Output of a DFT surrogate for known or invented materials (not first-principles results)

When Y5CuSnPd5 (Pmm2, #25) is calculated with ML-r²SCAN, the hydrostatic bulk modulus is 92 GPa.
We ran ML-r²SCAN on Sc2Pt2Rh3B4 (Fmmm, #69) and found that its hydrostatic bulk modulus is 214 GPa.